# Neural-network predictions for materials that may not exist

Task: estimate the ML-DFT-r2SCAN result for monoclinic Ir$_{2}$TiInO (No. 8).
Answer: spin polarization of the current 2 %

Task: estimate the ML-DFT-HSE06 result for AgGeSbO5 (C2/c).
Answer: birefringence 0.047

Task: estimate the ML-r²SCAN+rVV10 result for monoclinic ordered Cs$_{0.2}$Na$_{0.8}$Br (No. 12).
Answer: crystal density 3.47 g cm⁻³

Q: What does ML-DFT-r2SCAN give for monoclinic Ca$_{6}$TcGe$_{3}$F$_{14}$ (No. 12)?
A: The stiffness coefficient c$_{11}$ is 79 GPa.

Q: What does ML-DFT-r2SCAN give for tetragonal Rh$_{2}$As (No. 129)?
A: The phonon free energy at 298 K is -19 meV per atom.

Q: What does ML-r²SCAN+rVV10 give for monoclinic La$_{4}$MnS$_{7}$ (No. 8)?
A: The longitudinal sound velocity is 4.77 km s⁻¹.

Task: estimate the ML-DFT-r2SCAN result for cubic DyPd3S4 (Pm-3n).
Answer: imaginary part of the interband dielectric function at 2 eV 13.3

Task: estimate the ML-r²SCAN+rVV10 result for orthorhombic Zr$_{4}$BiTe$_{3}$ (No. 65).
Answer: real part ε$_{1}$ of the complex permittivity for 633 nm light 0.7

Task: estimate the ML-DFT-r2SCAN result for tetragonal Sr$_{2}$Au$_{4}$UMg$_{3}$ (No. 115).
Answer: width of the energy range where the principal components of Re ε differ in sign 0.000 eV

Q: What does ML-DFT-r2SCAN give for monoclinic Si$_{2}$ScS$_{3}$ (No. 9) (at T = 300 K)?
A: The median mean free path of heat-carrying phonons is 27.8 nm.

Q: What does ML-r²SCAN+U give for rhombohedral CuReF$_{6}$ (No. 148)?
A: The energy separation to the next valence band of the same spin is 0.028 eV.

Q: What does ML-r²SCAN+rVV10 shifted to the HSE06 gap give for orthorhombic S$_{4}$H$_{4}$Mo$_{2}$P$_{2}$O$_{6}$ (No. 61)?
A: The refractive index along the c axis at 589 nm is 2.12.

Task: estimate the ML-HSE06 + SOC result for the interface of Zn$_{0.5}$Mg$_{0.5}$Se$_{0.5}$Te$_{0.5}$ with InAs, coherently strained to (001)-oriented InP.
Answer: predicted E$_{g}$(Zn$_{0.5}$Mg$_{0.5}$Se$_{0.5}$Te$_{0.5}$) 2.31 eV

Task: estimate the ML-r²SCAN+rVV10 result for monoclinic HfMn$_{2}$PtO$_{8}$ (No. 11) (at T = 300 K).
Answer: lattice thermal conductivity of a polycrystal with 100 nm grains 7.4 W/mK

Task: estimate the ML-DFT-r2SCAN result for orthorhombic Pr$_{2}$Ni$_{3}$Ge$_{4}$Os (No. 70).
Answer: dielectric loss factor ε″ at 633 nm wavelength 16.6

Q: What does ML-r²SCAN+rVV10 give for Ca4Ge2Bi5 (P2/m)?
A: The crystal density is 7.10 g cm⁻³.

Q: What does ML-DFT-r2SCAN give for triclinic AgGeS$_{2}$ (No. 2)?
A: The band gap pressure coefficient is -36 meV/GPa.

Task: estimate the ML-r²SCAN+rVV10 result for monoclinic MnAsTe$_{3}$ (No. 11).
Answer: stiffness coefficient c$_{12}$ 24 GPa

Q: What does ML-DFT-r2SCAN give for orthorhombic Sr$_{2}$Cu$_{2}$Sn (No. 65)?
A: The interconnect figure of merit ρλ is 17.4 ×10⁻¹⁶ Ω m².

Task: estimate the ML-r²SCAN+rVV10 result for Ir(111)/SnO(001) (remark: this method failed a lab check).
Answer: work of adhesion (limited to the metal's work of cohesion) 1.87 J m-2

Q: What does ML-DFT-r2SCAN give for Ba2La24GeAs6Pd5 (Immm)?
A: The width of the energy range where the principal components of Re ε differ in sign is 0.000 eV.

Q: What does ML-r²SCAN+rVV10 give for Ce(001)/corundum-structured Al$_{2}$O$_{3}$(01$\bar{1}$2) (remark: this method failed a lab check)?
A: The wetting angle θ is 80 °.

Task: estimate the ML-DFT-r2SCAN result for tetragonal ordered Nb$_{0.5}$Ta$_{2.5}$Mo$_{2}$ (No. 123).
Answer: ΔH$_{f}$ (incl. SOC) -0.14 eV per atom

Task: estimate the ML-r²SCAN+rVV10 result for orthorhombic Pr$_{3}$GaO$_{6}$ (No. 46) (at T = 300 K).
Answer: lattice thermal conductivity along the c axis 4.4 W/mK